Machine-learning estimates, not calculations

Ni3Se2(10-11) deposited on Ti3Al(0001) / surrogate r²SCAN+rVV10 / work per unit area to separate the interface into two free surfaces: 3.01 J/m²
Pm-3m LaPb3(110) on Fm-3m CaF2(111) / surrogate r²SCAN+rVV10 (remark: this method failed a lab check: work of separation) / work per unit area to separate the interface into two free surfaces: 0.52 J/m²